Surrogate-model predictions

Task: estimate the ML-predicted r2SCAN+rVV10 result for tetragonal Mo₅Ge₃(110)/orthorhombic Rh₂O₃(001) (remark: this method failed a lab check: work of separation).
Answer: work of separation 3.96 J m⁻²